Estimated by a model fitted to DFT

When magnesium germanium arsenide (001) with a platinum(100) overlayer is calculated with surrogate r2SCAN+rVV10 (remark: this method failed a lab check: work of separation), the work of separation is 3.29 J/m². When titanium nitride (001) on top of corundum-type alumina(011̄2) is calculated with surrogate r2SCAN+rVV10 (remark: this method failed a lab check: a work of adhesion's change between two substrates), the work of separation is 1.17 J/m². We ran surrogate r2SCAN+rVV10 on copper antimony disulfide (001) with a hexagonal cadmium selenide (101̄0) overlayer and found that its work of separation is 0.45 J/m². We ran surrogate r2SCAN+rVV10 on KSmS₂(101̄4) with a zinc gallate (100) overlayer and found that its work of separation is 1.24 J/m². When Cmcm Zr3AlN(001) on Fm-3m Pt(111) is calculated with surrogate r2SCAN+rVV10, the work of separation is 5.1 J/m². When platinum(111) with a Co₂MnAl(111) overlayer is calculated with surrogate r2SCAN+rVV10, the work of separation is 4.99 J/m². We ran surrogate r2SCAN+rVV10 on Pm-3m HoRh(110) on Fm-3m Rb2Te(110) (remark: this method failed a lab check: work of separation) and found that its work of separation is 0.76 J/m². When I4/mcm CoSn2(110) on C2/m TaAs2(20-1) is calculated with surrogate r2SCAN+rVV10, the work of separation is 1.5 J/m². We ran surrogate r2SCAN+rVV10 on ScAlN₂(010) [wurtzite (10-10)] with a titanium monosilicide (001) overlayer (remark: this method failed a lab check: work of separation) and found that its work of separation is 1.95 J/m². When cubic copper(I) iodide (110) with an InGaAs₂(001) [zincblende (100)] overlayer is calculated with surrogate r2SCAN+rVV10, the work of separation is 0.38 J/m². When chrome carbide (001) with a Cr₅B₃(001) overlayer is calculated with surrogate r2SCAN+rVV10, the work of separation is 6.4 J/m². When SrZn₂P₂(101̄1) with an AlGaN₂(010) [wurtzite (10-10)] overlayer is calculated with surrogate r2SCAN+rVV10, the work of separation is 0.99 J/m².